At the ML-optB86b-vdW level, LaAl7Fe14C9 (P-4m2) shows a volume of 11 Å³ per atom.
According to ML-r2SCAN+rVV10, orthorhombic ScB2Ga3 (Cmcm, orthorhombic) has a volume of 14 Å³ per atom.
At the ML-DFT-r2SCAN level, tetragonal Pt5Sn7 (I4mm, tetragonal) shows a volume of 21 Å³ per atom.
At the ML-DFT-r2SCAN level, rhombohedral BaNb2O3(PO4)2 (R-3c, rhombohedral) shows a volume of 14 Å³ per atom.